SrGeO3/SrHfO3 on KNbO3(001) | an ML model of a dielectric-dependent hybrid + spin-orbit coupling (remark: this method failed a lab check) | Ev(SrGeO3) - Ev(SrHfO3) 0.54 eV
β-(InxGa1−x)2O3 (x = 0.125)/β-(AlxGa1−x)2O3 (x = 0.75) heterojunction, coherently strained to (010)-oriented β-Ga2O3 | an ML model of a dielectric-dependent hybrid + spin-orbit coupling (remark: this method failed a lab check) | Ev(β-In0.25Ga1.75O3) - Ev(β-Al1.5Ga0.5O3) 0.09 eV